Estimates, from a fitted model

compound | ML-estimated bulk modulus [GPa]
MoFeZn4Tl2O9 | 69
Cu2CdNaF7 | 58
NiF | 104
Cs3Br2F13 | 11.6
MgI1.7N0.3O6 | 29.1
HoTiPt3 | 168
FeMg3C4O12 | 113
LiLa4CoO8 | 124
Ni0.99Nb0.01O | 189
Zn3Rb4S5 [C2/c] | 30.4
Zn4Er2GeN6 [P2_1/c] | 154
Hf3N | 161
CaO2 | 109
Zn(MnO4)2 | 27.2
Tl2Al2TmKS6 | 31.4
W0.96Ni0.04 | 319
Dy0.97Gd0.03Mn2 [Fd-3m] | 75
BaNSi | 57
Pt0.67Rh0.33 | 276
Sm0.9Bi0.1GdO3 | 146
Cr2Be3Ba6Te11Se8 | 37.2
Cu2Mo3B0.42S0.58 | 216
Ba0.92Mn0.08Se | 42.6
Cr2Ga4Sc | 110